At the ML-r²SCAN level, Ti4V2O13 in P2 shows a me*[001] of 2.68 m₀.

According to ML-r2SCAN+U, AlVTaO6 in P42nm has a me*[001] of 9.4 m₀.

At the ML-r²SCAN level, K5SbO4F2 in Amm2 shows a me*[001] of 0.63 m₀.

At the ML-r²SCAN level, U2NbPO11 in Pmn21 shows a me*[001] of 23.0 m₀.

According to ML-r²SCAN, Sr2Pt2SeSO12 in Cc has a me*[001] of 3.9 m₀.

At the ML-r2SCAN+rVV10 level, Fr4Lu4Zn3HgTe12 in I222 shows a me*[001] of 0.65 m₀.

According to ML-r²SCAN, Ba2CuIrO6 in I4/mmm has a me*[001] of 6.8 m₀.

According to ML-r2SCAN+rVV10, Cl in Cmce has a me*[001] of 1.54 m₀.

According to ML-r²SCAN, La2BiAs3O12 in P3121 has a me*[001] of 1.31 m₀.

At the ML-r2SCAN+rVV10 level, Cs3LuAs2 in Ibam shows a me*[001] of 0.31 m₀.

At the ML-r2SCAN+rVV10 level, HgGaSeBr in P3m1 shows a me*[001] of 0.277 m₀.

According to ML-r²SCAN, Hf2N2Te in I4/mmm has a me*[001] of 2.23 m₀.

At the ML-r2SCAN+rVV10 level, Ga6GeAs4Se5 in C2 shows a me*[001] of 0.115 m₀.

At the ML-r2SCAN+rVV10 level, GeAl2Te4 in I-42m shows a me*[001] of 0.80 m₀.

According to ML-r²SCAN, PbCrPuO6 in P-31c has a me*[001] of 11.6 m₀.

At the ML-r²SCAN level, Ta4Rh5Sb5 in I-4 shows a me*[001] of 0.63 m₀.

According to ML-r2SCAN+rVV10, Rb2TiP2 in Ibam has a me*[001] of 0.57 m₀.

At the ML-r²SCAN level, PrAlO3 in Pnma shows a me*[001] of 0.78 m₀.

According to ML-r2SCAN+rVV10, K2LiInBi2 in Ibam has a me*[001] of 0.42 m₀.

According to ML-r²SCAN, UCo2O6 in I4cm has a me*[001] of 17.9 m₀.

According to ML-r²SCAN, Na4PaF10 in P4/m has a me*[001] of 23.9 m₀.

At the ML-r2SCAN+U level, Ca2Mn6PbF30 in C2 shows a me*[001] of 4.9 m₀.

At the ML-r2SCAN+U level, Ba3BeSb2O9 in P63/mmc shows a me*[001] of 0.45 m₀.

According to ML-r²SCAN, NH4SrCl3 in R3 has a me*[001] of 0.43 m₀.